Learned estimates of DFT results (not first-principles results)

crystal; method; remark; Schottky barrier to the conduction band [eV]
PtSn4 deposited on AlSb (001); ML-r2SCAN with HSE06 band edges; this method failed a lab check; 0.94
NbPt2 deposited on Ge (100); ML-r2SCAN with HSE06 band edges; this method failed a lab check; 0.61
NiGa deposited on SiGe (110); ML-r2SCAN with HSE06 band edges; this method failed a lab check; 0.68
TiRh3 on Si(001); ML-r2SCAN with HSE06 band edges; this method failed a lab check; 0.59
PtGe2 deposited on GaN (10-10); ML-r2SCAN with HSE06 band edges; this method failed a lab check; 1.05
Ni2In deposited on CdSe (10-10); ML-r2SCAN with HSE06 band edges; this method failed a lab check; -0.04
Mg2Cu on β-Ga2O3(001); ML-r2SCAN with HSE06 band edges; this method failed a lab check; -0.03
Hf2Ni on AlGaSb2(110); ML-r2SCAN with HSE06 band edges; this method failed a lab check; 0.34
ScAg4 deposited on Si (100); ML-r2SCAN with HSE06 band edges; this method failed a lab check; 0.16
YPb3 deposited on Si (100); ML-r2SCAN with HSE06 band edges; this method failed a lab check; 0.16
Zr2Pd deposited on Ge (111); ML-r2SCAN with HSE06 band edges; this method failed a lab check; 0.46
PtZn deposited on ZnTe (110); ML-r2SCAN with HSE06 band edges; this method failed a lab check; 1.14
PtIn2 deposited on H-terminated diamond (110); ML-r2SCAN with HSE06 band edges; this method failed a lab check; 4.91
YPt3 deposited on AlGaAs2 (001); ML-r2SCAN with HSE06 band edges; this method failed a lab check; 0.87
OsB2 on InGaAs2(001); ML-r2SCAN with HSE06 band edges; this method failed a lab check; -0.14
YPt3 on diamond(110); ML-r2SCAN with HSE06 band edges; this method failed a lab check; 4.14
Ta2Co deposited on O-terminated diamond (110); ML-r2SCAN with HSE06 band edges; this method failed a lab check; 3.08
ErAs deposited on ZnO (10-10); ML-r2SCAN with HSE06 band edges; "this method failed a lab check; 4f levels left out"; -0.15
Ti2Ga deposited on 4H-SiC (0001); ML-r2SCAN with HSE06 band edges; this method failed a lab check; 0.93
Hf3Rh5 deposited on c-BN (001); ML-r2SCAN with HSE06 band edges; this method failed a lab check; 3.38
ZrCu5 deposited on ZnSe (001); ML-r2SCAN with HSE06 band edges; this method failed a lab check; 0.95
CuAl deposited on Cd2SeTe (110); ML-r2SCAN with HSE06 band edges; this method failed a lab check; -0.16
Mo3Si deposited on β-Ga2O3 (100); ML-r2SCAN with HSE06 band edges; this method failed a lab check; 0.36
VIr deposited on AlGaN2 (000-1); ML-r2SCAN with HSE06 band edges; this method failed a lab check; 1.55